Machine-learning estimates for materials that may not exist (not first-principles results).

tetragonal In2SiSe (No. 122), Se_In / ML-DFT-HSE06 (remark: further charges may be stable) / acceptor ionization energy (1-/0): 0.60 eV
orthorhombic CaY2Te4 (No. 62) / ML-r2SCAN+rVV10 / hole effective mass m_p*: 0.53 mₑ
MgTi4GaC2 (Pm) / ML-DFT-r2SCAN / predicted bandgap: 0.00 eV
Rb4Ga3SbSe9S2 (P-1) / ML-r2SCAN+rVV10 (remark: without LO-TO splitting) / maximum zone-center phonon frequency (no LO-TO splitting): 358 cm⁻¹
FeRh4O8 (Imm2), (111) surface / ML-DFT-r2SCAN / specific surface energy: 1.23 J/m^2
amorphous germanium-silicon-antimony-tellurium (8 at.% Ge, 54 at.% Si, 24 at.% Sb and 14 at.% Te) / ML-r2SCAN+D3 (remark: a learned potential made the glass) / formation energy: -0.03 eV atom⁻¹
orthorhombic Ba4SrTl2F13 (No. 55), at T = 300 K / ML-DFT-r2SCAN / isotopically pure κ_ph: 0.92 W/(m·K)
CrMoO4(SeO3) (Pma2) / ML-DFT-r2SCAN / formation energy: -1.67 eV atom⁻¹
nickel monoaluminide (110)/magnesium silicon nitride (100) (β-NaFeO2 structure) / ML-r2SCAN+rVV10 with HSE06 band edges / n-type SBH: 3.16 eV
P-3m1 CaZn2As2(10-11) with a P-3m1 silicon ditelluride (0001) overlayer / ML-r2SCAN+rVV10 with HSE06 band edges (remark: this method failed a lab check) / n-type SBH: 1.41 eV
amorphous Al30.8Ti7.7O61.5 / ML-DFT-r2SCAN (remark: a learned potential made the glass) / low-frequency dielectric constant: 11.5
amorphous Sm2O3 on GaAs / ML-r2SCAN with hybrid band edges (remark: a learned potential made the glass; this method failed a lab check; 4f levels left out) / conduction band offset (CBO, barrier for electrons): 1.56 eV
Zn0.5Mg0.5Se0.75Te0.25/magnesium selenide heterojunction, pseudomorphic on CdSe0.625Te0.375(110) / ML-HSE06+SOC (remark: this method failed a lab check) / conduction-band offset (MgSe minus Zn0.5Mg0.5Se0.75Te0.25): 0.35 eV
monolayer TiS3 on Cr(110) / ML-r2SCAN+rVV10 with HSE06 band edges (remark: this method failed a lab check) / n-type SBH: -0.05 eV
amorphous Ti37Sn35In28 oxide / ML-DFT-r2SCAN (remark: a learned potential made the glass) / low-frequency dielectric constant: 18.8
RbMgMnF6 (Cccm) / ML-r2SCAN+U / predicted bandgap: 1.95 eV